ML estimates:

[ML-r²SCAN+rVV10 with HSE06 band edges] Pb (001) bonded to Ca-ended CaTiO3 (010) (orthorhombic perovskite structure): φ_Bn = 1.3 eV